amorphous germanium aluminum oxide (Ge₀.₈₉Al₀.₁₁O₁.₉₄₅); an ML model of a learned potential; density: 3.11 g/cm³
Sc₅Ga₃ (space group C2/m, monoclinic); ML-r²SCAN; shear modulus: 44.3 GPa
CsYSe₂ (space group R-3m, rhombohedral); ML-r²SCAN+rVV10, without spin-orbit coupling, averaged at 300 K, over all directions; mean hole mass: 0.76 mₑ
P2/c ZnWO₄(110) on Fm-3m La(111), lattice match 3; ML-r²SCAN+rVV10 (remark: this method failed a lab check); work of separation: 3.25 J/m²